Values estimated by a neural network for possibly hypothetical materials (not first-principles results)

Task: estimate the ML-r2SCAN+rVV10 result for a VSe2 contact to 1L-GeSe.
Answer: unrelaxed interfacial cleavage energy 0.37 J m-2

Q: What does ML-r2SCAN+rVV10 give for a Ti(10-11) contact to 1L-InSe?
A: The unrelaxed interfacial cleavage energy is 5.21 J m-2.

Task: estimate the ML-r2SCAN+rVV10 result for monolayer WSi2N4 on TaC(100).
Answer: unrelaxed interfacial cleavage energy 0.44 J m-2

Task: estimate the ML-r2SCAN+rVV10 result for a Pd(111) contact to 1L-PbI2.
Answer: unrelaxed interfacial cleavage energy 1.11 J m-2

Task: estimate the ML-r2SCAN+rVV10 result for a Ta(110) contact to 1L-antimonene.
Answer: unrelaxed interfacial cleavage energy 1.82 J m-2

Task: estimate the ML-r2SCAN+rVV10 result for a Rh(100) contact to 1L-MoTe2.
Answer: unrelaxed interfacial cleavage energy 1.78 J m-2

Task: estimate the ML-r2SCAN+rVV10 result for a Nb(110) contact to 1L-MoS2.
Answer: unrelaxed interfacial cleavage energy 2.29 J m-2

Q: What does ML-r2SCAN+rVV10 give for a WSi2(110) contact to 1L-GaTe?
A: The unrelaxed interfacial cleavage energy is 0.87 J m-2.

Q: What does ML-r2SCAN+rVV10 give for monolayer PdS2 on RhTe2?
A: The unrelaxed interfacial cleavage energy is 0.32 J m-2.

Q: What does ML-r2SCAN+rVV10 give for a Bi(01-12) contact to 1L-WS2?
A: The unrelaxed interfacial cleavage energy is 0.34 J m-2.

Q: What does ML-r2SCAN+rVV10 give for an In(101) contact to 1L-WSSe (Se side down)?
A: The unrelaxed interfacial cleavage energy is 0.40 J m-2.

Task: estimate the ML-r2SCAN+rVV10 result for a Mg(10-10) contact to 1L-PtTe2.
Answer: unrelaxed interfacial cleavage energy 0.76 J m-2

Q: What does ML-r2SCAN+rVV10 give for a TaSe2 contact to 1L-GeS?
A: The unrelaxed interfacial cleavage energy is 0.33 J m-2.

Q: What does ML-r2SCAN+rVV10 give for a Ti3C2Cl2 contact to 1L-α-In2Se3 (tetrahedral In down)?
A: The unrelaxed interfacial cleavage energy is 0.22 J m-2.

Task: estimate the ML-r2SCAN+rVV10 result for a NbS2 contact to 1L-PtS2.
Answer: unrelaxed interfacial cleavage energy 0.29 J m-2

Task: estimate the ML-r2SCAN+rVV10 result for monolayer PtTe2 on ZrTe2.
Answer: unrelaxed interfacial cleavage energy 0.26 J m-2

Task: estimate the ML-r2SCAN+rVV10 result for an IrTe2 contact to 1L-ZrS3.
Answer: unrelaxed interfacial cleavage energy 0.28 J m-2

Task: estimate the ML-r2SCAN+rVV10 result for a Cu3Au(111) contact to 1L-WS2.
Answer: unrelaxed interfacial cleavage energy 0.71 J m-2

Task: estimate the ML-r2SCAN+rVV10 result for a HfSiS contact to 1L-GaSe.
Answer: unrelaxed interfacial cleavage energy 0.27 J m-2

Task: estimate the ML-r2SCAN+rVV10 result for a RhTe2 contact to 1L-HfSe2.
Answer: unrelaxed interfacial cleavage energy 0.28 J m-2

Task: estimate the ML-r2SCAN+rVV10 result for a TiTe2 contact to 1L-α-In2Se3 (tetrahedral In down).
Answer: unrelaxed interfacial cleavage energy 0.24 J m-2

Q: What does ML-r2SCAN+rVV10 give for an In(001) contact to 1L-PdSe2?
A: The unrelaxed interfacial cleavage energy is 0.68 J m-2.

Task: estimate the ML-r2SCAN+rVV10 result for a Pt(110) contact to 1L-MoTe2.
Answer: unrelaxed interfacial cleavage energy 1.77 J m-2

Task: estimate the ML-r2SCAN+rVV10 result for monolayer BiOBr on CoSi2(111).
Answer: unrelaxed interfacial cleavage energy 0.28 J m-2

Task: estimate the ML-r2SCAN+rVV10 result for a TaN(100) contact to 1L-WSe2.
Answer: unrelaxed interfacial cleavage energy 1.13 J m-2

Task: estimate the ML-r2SCAN+rVV10 result for a Cu(111) contact to 1L-ZrSe2.
Answer: unrelaxed interfacial cleavage energy 1.04 J m-2

Q: What does ML-r2SCAN+rVV10 give for an Ir(100) contact to 1L-arsenene?
A: The unrelaxed interfacial cleavage energy is 2.55 J m-2.

Q: What does ML-r2SCAN+rVV10 give for a Rh(100) contact to 1L-WSe2?
A: The unrelaxed interfacial cleavage energy is 1.35 J m-2.

Q: What does ML-r2SCAN+rVV10 give for monolayer PtSe2 on Ru(10-11)?
A: The unrelaxed interfacial cleavage energy is 2.15 J m-2.

Q: What does ML-r2SCAN+rVV10 give for monolayer ZrSe2 on Ca2N?
A: The unrelaxed interfacial cleavage energy is 1.97 J m-2.

Q: What does ML-r2SCAN+rVV10 give for a RhTe2 contact to 1L-GaTe?
A: The unrelaxed interfacial cleavage energy is 0.28 J m-2.

Q: What does ML-r2SCAN+rVV10 give for a Cu(100) contact to 1L-ZrSe2?
A: The unrelaxed interfacial cleavage energy is 1.08 J m-2.